* Ti2TaGe6 [C222]: ML-r2SCAN meta-GGA lowest free-carrier plasma energy 4.09 eV
* RhAgSb4 [P21/c]: ML-r2SCAN meta-GGA lowest free-carrier plasma energy 2.12 eV